{"formula": "Tc", "sg": "Pm-3n", "case": "dilute Mg solute", "xc": "ML-r2SCAN meta-GGA", "enthalpy of dissolution of the solute from its elemental form [eV]": 0.64}